Surrogate-model predictions

Crystal	Method	Remark	Interfacial work of separation [J m-2]
nickel antimonide (10-10) on zirconium monosulfide (001)	ML-estimated r2SCAN+rVV10	-	0.6
zinc telluride (110) on Ba₃W₂O₉(01-12)	ML-estimated r2SCAN+rVV10	-	0.5
Pnnm Pd2B(101) on R-3m MoB2(01-12)	ML-estimated r2SCAN+rVV10	-	3.4
beryllium(0001)/WC-terminated ditungsten carbide (110) (ζ-Fe2N type)	ML-estimated r2SCAN+rVV10	this method has passed no lab check, and failed one on pairs that react	3.8